1. monoclinic La₅NbN₆ (#12): ML-r2SCAN density 7.24 g/cm³
2. hexagonal LaNiPdGa (#187): ML-r2SCAN density 7.99 g/cm³
3. orthorhombic ordered Ba₀.₅Ca₀.₅Ni (#38): ML-r2SCAN density 4.64 g/cm³
4. tetragonal Ni₄Mn₄Si₇TaO₂₄ (#139): ML-r2SCAN density 4.79 g/cm³
5. orthorhombic ZnCN (#20): ML-r2SCAN density 3.57 g/cm³
6. orthorhombic Tb₃Y₁₁In₁₂Os₃Ru₄ (#66): ML-r2SCAN+rVV10 density 8.21 g/cm³
7. SrPd3Zn5 (P4mm): ML-r2SCAN density 7.67 g/cm³
8. tetragonal LiRhGa (#129): ML-r2SCAN density 6.88 g/cm³